Surrogate-model predictions

NiTiO₃ (0001) [R3̄]/SrAu₂O₄ (110) [I4₁/a] stack by ML-r2SCAN+rVV10 -> separation work 1.93 J/m2
AgMg(110) on LiCl(001) (rock salt structure) by ML-r2SCAN+rVV10 (remark: this method failed a lab check: a work of adhesion's change between two substrates) -> ideal work of separation (W_sep) 0.29 J/m2
Ir₃Ge₇ (100) [Im3̄m]/VN (100) [Fm3̄m] stack by ML-r2SCAN+rVV10 -> separation work 1.56 J/m2
W₅Si₃ (100) [I4/mcm]/Ta₃Al₂C (100) [P4₁32] stack by ML-r2SCAN+rVV10 -> separation work 3.64 J/m2